- melt-quenched amorphous Fe0.54Zr0.27Sc0.19: ML-r2SCAN (remark: a learned potential made the glass) formation energy per atom (E_form) 0.06 eV per atom
- glassy As0.33Sb0.09Se0.58: ML-r²SCAN+rVV10 (remark: a learned potential made the glass) formation energy per atom (E_form) -0.06 eV per atom
- amorphous Si96Ge4 oxide: ML-r²SCAN+rVV10 (remark: a learned potential made the glass) formation energy per atom (E_form) -2.92 eV per atom
- amorphous Ti68Zr23Fe9 oxide: ML-r²SCAN+rVV10 (remark: a learned potential made the glass) formation energy per atom (E_form) -3.30 eV per atom
- glassy Hf0.64Si0.18W0.18O2.18: ML-r²SCAN+rVV10 (remark: a learned potential made the glass) formation energy per atom (E_form) -3.22 eV per atom
- amorphous Zr42Si16In32S10: ML-r²SCAN+rVV10 (remark: a learned potential made the glass) formation energy per atom (E_form) -0.54 eV per atom
- glassy hafnium lutetium oxynitride (Lu/(Hf+Lu) = 0.33, N/(N+O) = 0.34): ML-r²SCAN+rVV10 (remark: a learned potential made the glass) formation energy per atom (E_form) -3.03 eV per atom
- non-crystalline B-Si-K-O (cation ratio B:Si:K = 72:14:14): ML-r²SCAN+rVV10 (remark: a learned potential made the glass) formation energy per atom (E_form) -2.60 eV per atom